Estimates, from a fitted model

# ML-estimated melting point T_m [kelvins]; ML-estimated bulk modulus [GPa]
BaTe3Se6 = 790 24.7
Ga2Fe3Se2 = 1200 62
GeI3 = 370 9.2
LaSm2Te4 = 1800 55
Nb2Pd = 1900 199
Ga4H2O7 = 1400 143
MgCI4Br2 = 420 10.5
Lu26Ru8W9 = 1600 98
Ta2Ti = 2200 151
Br2Xe = 350 8.9
Mo5Co = 2000 266
Sc2Cu (I4/mcm) = 1200 73
Na2SiAs2 (Ibam) = 1000 29.3
Na2Sr = 510 8.9
Yb2MgH8 = 930 48.3
MoN2 = 1900 333
Pd3(PO4)2 = 1100 41.8
Na3MgCrSe4 = 1100 34.0
RbCaCl3 = 1000 23.7
Eu0.98Ba0.02CdGeSe4 (Ama2) = 1200 37.2
Ta2Pt = 2600 269
LaCs2Cl5 = 1000 17.3
Zr5Rh3 (P6_3/mcm) = 1600 132
PmSi = 2000 83
K6Sm2FeBr15 = 800 15.6
perovskite CeFeO3 = 2100 166
Zn3MoO6 = 1400 106
Ir7O3 (P6_3mc) = 1900 295
CdH2I4 = 430 10.6
Si2C3Br2N6 = 520 14.3
H2Mn = 1000 73
La3CuSiS7 = 1600 68